Machine-learning estimates (not first-principles results)

At the ML-r2SCAN level, AlRbO2 in Fd-3m shows a bulk modulus of 99 GPa.

According to ML-r2SCAN+rVV10, Ag3Te2S in P-3m1 has a bulk modulus of 58 GPa.

According to ML-r2SCAN, Sr16SiGe14 in Pnma has a bulk modulus of 39.0 GPa.

According to ML-r2SCAN+rVV10, VK2SbS5 in P2_1/m has a bulk modulus of 16.8 GPa.